Estimated by a model fitted to DFT

Crystal & Method & Work of separation [J/m²] \\
\hline
ZrTe$_{3}$ (001) [P2$_{1}$/m] grown on Pd (111) [Fm$\bar{3}$m] & surrogate r²SCAN+rVV10 & 1.8 \\
Fm-3m Cu(111) on Cmcm ScGe(001) & surrogate r²SCAN+rVV10 & 2.36 \\